Estimated by a model fitted to DFT

Crystal	Space group	Case	Theory	Remark	Result
baddeleyite-type hafnium oxide	-	Al_Hf-Be_i associate	surrogate HSE	shallow levels aren't counted	(+2/+1) double donor level above the valence band 0.16 eV
cubic calcium fluoride (CaF2)	Fm-3m, No. 225	diffusion of interstitial Ta, fluorite-type, q=+2	ML-estimated HSE	-	migration barrier 2.44 eV
diamond-cubic carbon	-	vacancy-mediated manganese diffusion on the carbon sublattice, neutral charge state	estimated HSE	-	migration barrier 8.12 eV
monoclinic HZO (HfZrO4)	Pc, No. 7	Ca_Zr-Na_Zr associate, an ordered alloy	ML-predicted HSE	-	complex binding energy ((Ca_Zr-Na_Zr)× formed from Ca_Zr× + Na_Zr×, positive means attraction) 1.03 eV